# Machine-learning estimates (not simulated directly)

Ba2YNbO6 (space group Fm-3m) by ML-r²SCAN => formation energy per atom -3.40 eV per atom
Eu3Y5O12 (space group Ia-3d) by ML-HSE06 => formation energy per atom -3.43 eV per atom
BaNi4GeRh (space group R-3m) by ML-r²SCAN => formation energy per atom -0.18 eV per atom
CoPd6V (space group P4/mmm, no. 123) by ML-r²SCAN => formation energy per atom -0.14 eV per atom